Learned estimates of DFT results for known or invented materials (not calculations).

Ba5AuIn4 in P4/mmm, #123 | ML-r2SCAN meta-GGA | predicted band gap 0.0 eV
NaHF2 in C2/c, #15 | ML-r2SCAN meta-GGA | E_f -2.4 eV per atom
Ni3CoTe8 in R-3, #148, (10-11) slab | ML-r2SCAN meta-GGA | work function 4.8 eV
zirconium-niobium-phosphorus metallic glass (67 at.% Zr, 19 at.% Nb and 14 at.% P) | ML-r2SCAN meta-GGA (remark: a learned potential made the glass) | volumetric mass density 6.7 g/cm3